Estimates for ideal, clean interfaces

When Ag3Sn(001) grown on SrCaSi(100) is calculated with estimated r2SCAN+rVV10 (remark: this method failed a lab check: work of separation), the separation work is 1.3 J m⁻².

We ran estimated r2SCAN+rVV10 on PdHg(110) grown on cubic CuI(111)A (remark: this method failed a lab check: work of separation) and found that its separation work is 0.7 J m⁻².